Calculated results with some random noise added

crystal & space group & system & functional & remark & result \\
\hline
monoclinic HfO2 & P21/c & Si_Hf substitutional defect adjacent to N at a site normally held by O & approximate HSE06 & N_O–Si_Hf(+5) can rearrange into a lower defect; the host may rearrange around N_O(+6); N_O(+6) may not be converged & Fermi-level-dependent binding energy at the host's own trapped hole's level 1.66 eV \\
β-Ga2O3 & - & complex of C at an O site and a Li_i interstitial & approximate HSE06 & the host may rearrange around C_O–Li_i(+3); the host may rearrange around C_O(+2) & binding energy of the +3 complex -0.88 eV \\